Estimated by a model fitted to DFT

According to ML-predicted HSE06, Se at a substitutional site complexed with Ag at a substitutional site (Se_Si–Ag_Si) in diamond cubic Si (space group #227) (remark: shallow levels aren't counted) has an acceptor ionization energy (0/-1) of 0.96 eV.

At the surrogate HSE06 level, interstitial Fe complexed with substitutional Fe on the Si site (Feᵢ–Fe_Si) in α-quartz SiO₂ (remark: shallow levels aren't counted) shows an acceptor ionization energy (0/-1) of 5.72 eV.